Estimates, from a fitted model

Columns: ML-estimated energy gap [eV]; ML-estimated static dielectric constant; ML-estimated formation enthalpy [eV/at.]; ML-estimated melting point [K]
ZrEuO₃F: 3.9 17 -3.79 2100
CuLaCaS₃: 2.4 15 -1.93 1500
Tl₀.₁₂Cs₁.₈₈Hg₃Se₄: 1.9 15 -0.68 950
Fe2N2O5: 2.2 10 -0.77 760
Eu₁.₆Sr₀.₄H₃Br: 2.0 11 -1.18 1100
NiO₃Ti₀.₉₅W₀.₀₂₈Zr₀.₀₅: 2.5 23 -2.48 1900
CrInGd₂O₆: 3.1 19 -3.01 2300
CsMnBr: 3.3 7.1 -1.23 870
Na₂.₈₅Tl₀.₁₅CuSnSe₄: 1.6 11 -0.82 890
NaCl0.98F0.02: 8.4 5.7 -2.14 1000
Y₃LuS₆: 2.4 15 -2.36 1800
MoCu₂TeO₇: 2.6 12 -1.33 1100
MnEu₂Si₂S₆O: 2.5 9 -1.72 1400
tellurium hexafluoride: 6.9 3.9 -2.07 260
RbYTiTe2O8: 3.3 28 -2.33 1300
CsNiI₂.₅₄Cl₀.₄₆: 1.6 6.7 -1.00 930
BiFe₂ScO₆: 1.9 38 -2.11 1600
GaSmZn₂Se₅: 2.1 14 -1.16 1300
NiGe₃P₃: 0.74 23 -0.25 1000
Li₂SiAs₂Se₆: 1.8 15 -0.58 740
AgAl₀.₉Ga₀.₁Te₂: 2.1 9 -0.42 1100
AgIn2S3I: 2.0 11 -0.61 1100
In₂CsO₃F: 3.6 12 -2.09 1600
Er₃Hg₀.₁Mg₀.₄SiS₇: 2.7 15 -1.84 1600